Rough figures, taken from calculations and perturbed at random

Calculations on antisite C on the Si sublattice paired with interstitial N in 4H-SiC (P63mc, #186) with approximate DFT-HSE06 (remark: the host may rearrange around C_Si–N_i(+3); C_Si–N_i(+2) can rearrange into a lower defect; the host may rearrange around C_Si–N_i(+2); C_Si–N_i can rearrange into a lower defect) yield a transition level ε(2+/3+) measured from the VBM of 0.25 eV.
Calculations on Zn replacing Al paired with an O vacancy in sapphire (Al2O3) with approximate DFT-HSE06 yield a transition level ε(+/2+) measured from the VBM of 0.68 eV.
Calculations on N replacing O paired with Sr replacing Hf in ferroelectric orthorhombic HfO2 with approximate DFT-HSE06 yield a binding energy E_b for (N_O-Sr_Hf)^{2-} formed from N_O^{0} + Sr_Hf^{2-} (isolated defects minus complex) of 0.1 eV.